Estimated by a model fitted to DFT

According to estimated HSE06, Be at an interstitial site as a nearest neighbour of Se on the P sublattice in zinc-blende InP has a binding energy for Se_P(+1) + Be_i(+2) → Se_P–Be_i(+3) of -0.86 eV.